Estimated by a model fitted to DFT

Q: What does ML-estimated r2SCAN+rVV10 give for an antimony(0001)/delafossite-structured PtCoO$_{2}$(01$\bar{1}$2) stack (remark: this method has passed no lab check, and failed one on pairs that react)?
A: The reversible work per unit area to separate the interface into two free surfaces is 0.87 J/m2.

Task: estimate the ML-estimated r2SCAN+rVV10 result for indium monotelluride (110)/bcc tungsten(110).
Answer: work per unit area to separate the interface into two free surfaces 2.51 J/m2